Estimates, from a fitted model

For each compound: ML-estimated ionization potential [electron-volts]; ML-estimated Young's modulus [GPa]; ML-estimated band gap [electron volts]; ML-estimated Debye temperature Θ_D [kelvin]
PbBr0.1Cl1.9 is 7.59, 27, 4.30, 146
MgSnP2 is 5.72, 74, 1.92, 346
Ag3BBr6 is 7.01, 15, 2.92, 110
Ba3V2CdS9 is 5.66, 43, 1.31, 233
CsTaCr2Si2O9 is 5.36, 120, 2.69, 415
SnH6NCF3 [Pc, no. 7] is 7.47, 20, 4.96, 248
CoBrCl is 7.16, 24, 3.66, 167
HgSiO3 is 7.77, 80, 3.69, 299
ZrS1.9Te0.1 is 6.61, 60, 1.39, 273
Ba5Mg6GeP8 is 3.77, 75, 1.41, 318
Zn1.7Sn0.3N2 is 5.55, 190, 1.60, 477
K4Rb2Ca2MgSb4 is 2.45, 25, 1.15, 181
GeO1.67Se0.33 is 7.78, 63, 3.68, 312
SnH5CI3As2 is 5.40, 14, 1.54, 136
Ge0.12Sn2.88N4 is 6.06, 260, 1.79, 490
CH5N2InBr3 is 6.49, 15, 3.02, 167